Estimated by a model fitted to DFT

We ran estimated r²SCAN+rVV10 on orthorhombic Pd3B (001) deposited on C49 ZrSi2 (021) and found that its work of separation is 3.1 J/m².

We ran estimated r²SCAN+rVV10 on P42/mnm MgH2(110) on P-62m NaO(10-10) and found that its work of separation is 1.5 J/m².

We ran estimated r²SCAN+rVV10 on rhombohedral PdCoO2 (01-12) deposited on cubic VH2 (110) and found that its work of separation is 2.9 J/m².

We ran estimated r²SCAN+rVV10 on tetragonal BaNb4O6 (100) deposited on hexagonal SrP (10-10) (remark: this method failed a lab check: work of separation) and found that its work of separation is 2.3 J/m².

We ran estimated r²SCAN+rVV10 on tetragonal TeO2 (110) deposited on monoclinic LuTaO4 (010) and found that its work of separation is 0.7 J/m².

When hexagonal ZrB2 (0001) deposited on hexagonal K3Sb (0001) is calculated with estimated r²SCAN+rVV10 (remark: this method failed a lab check: work of separation), the work of separation is 1 J/m².

We ran estimated r²SCAN+rVV10 on orthorhombic CaTi2O4 (001) deposited on tetragonal SrO2 (001) (remark: this method failed a lab check: work of separation) and found that its work of separation is 1.2 J/m².

When Pnma Ru2Si(001) on Fd-3m LaRh2(100) is calculated with estimated r²SCAN+rVV10, the work of separation is 3.5 J/m².